Machine-learning estimates, not calculations

- P-3m1 Co2AlSi2(0001) on Pm-3m TmIn3(111): surrogate r²SCAN+rVV10 work of separation 2.18 J/m²
- fcc Cu(111) on top of hexagonal Hf5Si3(10-11): surrogate r²SCAN+rVV10 work of separation 3.3 J/m²
- body-centered cubic Li(100) on top of hexagonal TaS2(0001): surrogate r²SCAN+rVV10 work of separation 2.41 J/m²
- hexagonal Ru(10-10) on top of body-centered cubic Nb(110): surrogate r²SCAN+rVV10 work of separation 5.9 J/m²
- tetragonal Hf2Si(211) on top of tetragonal TiSb2(101): surrogate r²SCAN+rVV10 work of separation 2.79 J/m²
- orthorhombic K2PtS2(001) on top of orthorhombic Y3GaO6(110): surrogate r²SCAN+rVV10 work of separation 0.9 J/m²
- cubic TiIr3(110) on top of orthorhombic Fe3Al2Si4(021): surrogate r²SCAN+rVV10 work of separation 4.84 J/m²
- cubic BAs(100) on top of anti-K2NiF4-type Ca4Bi2O(001): surrogate r²SCAN+rVV10 work of separation 1.05 J/m²